Machine-learning estimates, not calculations

{"formula": "monoclinic hafnia", "sg": "P2_1/c", "case": "manganese-for-hafnium substitution complexed with a lutetium-for-hafnium substitution (Mn_Hf–Lu_Hf)", "xc": "estimated HSE06 hybrid DFT", "binding energy (energy cost of separating the pair) for (Lu_Hf-Mn_Hf)²⁺ from Lu_Hf⁰ + Mn_Hf²⁺ [eV]": 0.33}